ML-r2SCAN meta-GGA predicts that Rh9Cr4Mg4Y3Se28 (P1) has a density of 6.1 g/cm³.